crystal  symmetry  case  theory  remark  result
amorphous Se₅₂As₂₈Si₂₀  -  -  ML-r²SCAN  a learned potential made the glass  static relative permittivity εr 7.8
Ag3SbSe4  I-42m  neutral Sb vacancy, Sb-rich  ML-r²SCAN  -  ΔEf 2.67 eV